Surrogate-model predictions

crystal & functional & remark & work of separation [J/m²] \\
\hline
P6/mmm ZrB2(10-11) on I4/m Hf5Te4(110) & ML-r²SCAN+rVV10 & - & 1.76 \\
BiAlO₃(112̄0) on Sr₃P₂O₈(011̄2) & ML-r²SCAN+rVV10 & - & 1.72 \\
Pd(100) on perovskite CaSnO₃(010) & ML-r²SCAN+rVV10 & this method failed a lab check: work of separation & 1.89 \\
Ti₃InN(100) on SrZn₂As₂(101̄1) & ML-r²SCAN+rVV10 & this method failed a lab check: work of separation & 1.93 \\
Ba₂ZnN₂(001) on YF₃(010) & ML-r²SCAN+rVV10 & - & 0.54 \\
CsF(100) on LaOF(100) & ML-r²SCAN+rVV10 & - & 0.5 \\
KSmS₂(101̄4) on PbS(110) & ML-r²SCAN+rVV10 & - & 0.55 \\
SiO₂(0001) (quartz type) with a Mg(0001) overlayer & ML-r²SCAN+rVV10 & this method failed a lab check: a work of adhesion's change between two substrates & 0.19 \\
LaMg(110) on AgAlS₂(101) & ML-r²SCAN+rVV10 & this method failed a lab check: work of separation & 1.97 \\
Y₂C(0001) on GeSe(100) & ML-r²SCAN+rVV10 & this method failed a lab check: work of separation & 2.12 \\
TbMg(110) on Ta₃N₅(001) & ML-r²SCAN+rVV10 & this method failed a lab check: work of separation & 2.75 \\
CoGe(001) on Ag₂F(101̄0) & ML-r²SCAN+rVV10 & - & 2.1 \\
Pmn21 WTe2(001) on P63/mmc Zr2N2S(0001) & ML-r²SCAN+rVV10 & this method failed a lab check: work of separation & 0.59 \\
HgPo(100) on VRh₃(111) & ML-r²SCAN+rVV10 & - & 2.52 \\
CsF(100) on FeSi(100) & ML-r²SCAN+rVV10 & - & 0.75 \\
TaN-terminated ε-Fe2N-structured Ta₂N(112̄1) with a Ca(111) overlayer & ML-r²SCAN+rVV10 & this method has passed no lab check, and failed one on pairs that react & 1.99 \\